A fitted model's guesses for real and hypothetical materials (not simulated directly):

ML-r²SCAN predicts that GaHNdNi in P4/nmm has a K0 of 84 GPa.